Task: estimate the ML-hybrid DFT (HSE06) result for a H-for-O substitution (H(O)) in ordered Mg0.5Cd0.5O in P3m1 (remark: further charges may be stable).
Answer: transition level above valence band (+1/0) 2.26 eV

Q: What does ML-r²SCAN with HSE06 band edges give for the H interstitial (H(i)) in Pa3Rh3Sb4 in I-43d (remark: further charges may be stable)?
A: The transition level above valence band (+1/0) is 0.63 eV.

Task: estimate the ML-hybrid DFT (HSE06) result for a Cl-for-S substitution (Cl(S)) in CaB4S7 in Pmn21 (remark: further charges may be stable).
Answer: transition level above valence band (+1/0) 2.84 eV

Q: What does ML-r²SCAN with HSE06 band edges give for a Ba-for-Rb substitution (Ba(Rb)) in RbHfF5 in Cmce (remark: further charges may be stable)?
A: The transition level above valence band (+1/0) is 7.83 eV.

Task: estimate the ML-r²SCAN with HSE06 band edges result for a Se-for-N substitution (Se(N)) in Ba3YN3 in Cmcm (remark: further charges may be stable).
Answer: transition level above valence band (+1/0) 1.26 eV

Q: What does ML-hybrid DFT (HSE06) give for a Ti-for-Ta substitution (Ti(Ta)) in Sr2RhTaO6 in I4/m (remark: further charges may be stable)?
A: The transition level above valence band (+1/0) is 0.31 eV.

Task: estimate the ML-DD-RSH-CAM result for Li on Se's site in MoSe2 in R3m (remark: further charges may be stable).
Answer: transition level above valence band (+1/0) 0.35 eV

Q: What does ML-r²SCAN with HSE06 band edges give for As on In's site in Al3In3Bi2As8 in Cm (remark: further charges may be stable)?
A: The transition level above valence band (+1/0) is 0.43 eV.